Output of a DFT surrogate for possibly hypothetical materials (not simulated directly).

[ML-r2SCAN] monoclinic AlGa3As3PO16(10-1) slab (space group P21): isotropic surface stress f (tensile positive) = 0.68 N/m
[ML-r2SCAN] cubic W3Sn(111) slab (space group Pm-3n): isotropic surface stress f (tensile positive) = 3.10 N/m
[ML-r2SCAN] tetragonal Ti4Ga2Ni3Pd(114) slab (space group I41/a): isotropic surface stress f (tensile positive) = 1.97 N/m
[ML-r2SCAN] tetragonal Sc2AlSnRh2(001) slab (space group P4/nmm): isotropic surface stress f (tensile positive) = 1.42 N/m
[ML-r2SCAN] tetragonal Ni3Sb(101) slab (space group I-42m): isotropic surface stress f (tensile positive) = 2.14 N/m
[ML-r2SCAN] tetragonal YB2C2(001) slab (space group P4/mbm): isotropic surface stress f (tensile positive) = 1.59 N/m
[ML-r2SCAN] monoclinic Ca2ZnSi2(100) slab (space group C2/m): isotropic surface stress f (tensile positive) = 0.89 N/m
[ML-r2SCAN] cubic MnGe4(110) slab (space group Im-3m): isotropic surface stress f (tensile positive) = 0.00 N/m
[ML-r2SCAN] orthorhombic Nb(010) slab (space group Pnma): isotropic surface stress f (tensile positive) = 2.07 N/m
[ML-r2SCAN] monoclinic Ca2Pt6Sb(510) slab (space group C2/m): isotropic surface stress f (tensile positive) = 1.85 N/m
[ML-r2SCAN] triclinic BaSi6O13(100) slab (space group P-1): isotropic surface stress f (tensile positive) = 0.60 N/m
[ML-r2SCAN] Ba2Pt2Ag (space group Immm), (114) surface: isotropic surface stress f (tensile positive) = 1.30 N/m
[ML-r2SCAN] trigonal AuSbTe(11-20) slab (space group P3m1): isotropic surface stress f (tensile positive) = 0.75 N/m
[ML-r2SCAN] tetragonal MgY2O6(110) slab (space group P42/mnm): isotropic surface stress f (tensile positive) = 0.90 N/m
[ML-r2SCAN] monoclinic Bi2SO6(001) slab (space group C2/m): isotropic surface stress f (tensile positive) = 0.18 N/m
[ML-r2SCAN] monoclinic Li5PO5(001) slab (space group C2/m): isotropic surface stress f (tensile positive) = 0.48 N/m
[ML-r2SCAN] cubic EuTl3(110) slab (space group Pm-3m): isotropic surface stress f (tensile positive) = 0.45 N/m
[ML-r2SCAN] monoclinic Au4Si(111) slab (space group C2/m): isotropic surface stress f (tensile positive) = 1.46 N/m
[ML-r2SCAN] orthorhombic SrPtMg6(100) slab (space group Pmma): isotropic surface stress f (tensile positive) = 0.47 N/m
[ML-r2SCAN] tetragonal KCu4Se3(100) slab (space group P4/mmm): isotropic surface stress f (tensile positive) = -0.11 N/m
[ML-r2SCAN] tetragonal CoLa4(105) slab (space group I4/mmm): isotropic surface stress f (tensile positive) = 0.45 N/m
[ML-r2SCAN] orthorhombic LaCuSi(001) slab (space group Pmmn): isotropic surface stress f (tensile positive) = 0.97 N/m
[ML-r2SCAN] NaTa3O8 (space group P21/c), (100) surface: isotropic surface stress f (tensile positive) = -0.64 N/m
[ML-r2SCAN] YAl2 (space group Fd-3m), (110) surface: isotropic surface stress f (tensile positive) = 0.87 N/m